Machine-learning estimates, not calculations

compound	space group	case	method	result
InGaZnO4	P2/m	Fe on In's site next to a vacancy of In, an ordered alloy	ML-estimated HSE06	binding energy (positive if they attract) (Fe_In(+2) + v_In(0) → Fe_In–v_In(+2)) 0.6 eV
zincblende GaP	-	As_{i} migration, q=+3	surrogate r²SCAN	migration barrier 1.46 eV
monoclinic HfO2	-	niobium at the hafnium position neighboring indium at the hafnium position	ML-estimated HSE06	binding energy (positive if they attract) (between neutral defects) 3.52 eV
corundum (Al2O3)	-	interstitial nickel atom neighboring iron at the aluminum position	ML-HSE06	binding energy (positive if they attract) (Fe_Al(0) + Ni_i(+1) → Fe_Al–Ni_i(+1)) 0.65 eV